Surrogate-model predictions

formula; functional; remark; work of separation [J/m²]
PdCu3(100) on PtTe2(0001); ML-estimated r2SCAN+rVV10; -; 1.57
P42/mnm MgTa2O6(100) on Fm-3m BaS(100); ML-estimated r2SCAN+rVV10; -; 0.88
Si(111) on Sr2TiO4(001); ML-estimated r2SCAN+rVV10; -; 1.52
ZnAs2(100) on BiOCl(001); ML-estimated r2SCAN+rVV10; -; 0.34
AuZn(110) on NiSb(10-11); ML-estimated r2SCAN+rVV10; -; 2.27
Zr3Te(110) on RbF(100); ML-estimated r2SCAN+rVV10; this method failed a lab check: work of separation; 0.78
MnO2(100) on InPS4(100); ML-estimated r2SCAN+rVV10; -; 0.53
Im-3m Mo(100) on P63/mmc Cd(0001); ML-estimated r2SCAN+rVV10; -; 2.51